These calculated values have been blurred a little, so none is exact.

For the 3D migration energy barrier Em for Mn_i diffusion in zinc-blende ZnTe (doubly positive, unpaired electrons: 5), the approximate r²SCAN value is 0.0 eV.
Modelling H_i diffusion in tetragonal ZrO2 (singly positive) with approximate HSE, one finds that the 3D migration energy barrier Em is about 0.57 eV.
Approximate r²SCAN puts the ΔEm for migration in the (0 0 1) plane for H_i diffusion in bulk 2H-WS2 (singly positive) at about 0.30 eV.
As for N_i diffusion in fcc Pt, the 3D migration energy barrier Em with approximate r²SCAN comes out at 2.35 eV.
The value we adopt for the approximate r²SCAN 3D migration energy barrier Em of diffusion of iridium-site cobalt via iridium vacancies in fcc Ir is about 2.4 eV.
Approximate r²SCAN predicts the ΔEm for migration in the (0 0 1) plane for Ar migration by the interstitial mechanism in MoS2 (P63/mmc, bulk 2H, charge 0) (remark: r2SCAN's barrier changed by -0.35 eV from the smaller supercell to the larger, so it may not be converged in the cell's size) to be 1.49 eV.
The approximate HSE data give the 3D migration energy barrier Em for diffusion of yttrium-site scandium via yttrium vacancies in bixbyite Y2O3 (triply negative) as 2.58 eV.
Evaluating the ΔEm for migration in the (0 0 1) plane for Cl migration by the vacancy mechanism in BeO (P63mc, wurtzite, on O's site, paired with a vacancy of O, charge +3) (remark: The guest and the vacancy have formal charges of one sign, so they may repel, and be kept together only by the definition) with approximate HSE gives about 2.4 eV.
The approximate r²SCAN data give the ΔEm for migration in the (0 0 1) plane for diffusion of carbon-site nitrogen via carbon vacancies in 4H-SiC (doubly positive, unpaired electrons: 1) as about 4.0 eV.
For a system consisting of Ti migration by the interstitial mechanism in La2O3 (P-3m1, hexagonal, charge +2, unpaired electrons: 2) (remark: The lowest form's or the saddle's largest moves, in the smaller cell and then in HSE06, add up to over 0.8 Å, so HSE06's value is less sure), the approximate HSE ΔEm for migration in the (0 0 1) plane is about 1.5 eV.
The short answer is that the approximate HSE 3D migration energy barrier Em for Zn migration by the interstitial mechanism in BAs (F-43m, zinc-blende, charge +2) is about 1.6 eV.
Checked the approximate HSE 3D migration energy barrier Em for Ge_i diffusion in garnet Y3Al5O12 (net charge +4) (remark: r2SCAN's barrier changed by -0.59 eV from the smaller supercell to the larger, so it may not be converged in the cell's size; In r2SCAN a form with the displaced host atom further from the guest, or the host further rearranged, lies up to 0.6 eV below the lowest compact form) and got 1.9 eV.
Question: For Sn_i diffusion in orthorhombic YF3 (net charge +4), what is the migration energy barrier along the [0 1 0] direction in approximate HSE? Answer: 1.2 eV.
Next is Cr_i diffusion in wurtzite AlN (triply positive, unpaired electrons: 3), where approximate r²SCAN puts the ΔEm for migration in the (0 0 1) plane at about 2.01 eV.
The table lists the approximate r²SCAN ΔEm for migration in the (0 0 1) plane for Ti_i diffusion in wurtzite GaN (triply positive, unpaired electrons: 1) as about 2.43 eV.
For diffusion of yttrium-site boron via yttrium vacancies in rhombohedral YOF (triply negative) (remark: The lowest form's or the saddle's largest moves, in the smaller cell and then in HSE06, add up to over 0.8 Å, so HSE06's value is less sure), we find the approximate r²SCAN ΔEm for migration in the (0 0 1) plane to be 2.7 eV.
For Hf_i diffusion in orthorhombic Si2N2O (doubly positive, unpaired electrons: 2), we find the approximate HSE migration energy barrier along the [0 0 1] direction to be 1.40 eV.
